{"formula": "Al5Ga5Te5As2S3", "sg": "P-1", "xc": "ML-r2SCAN+rVV10", "electron density of states mass [m_e]": 0.82}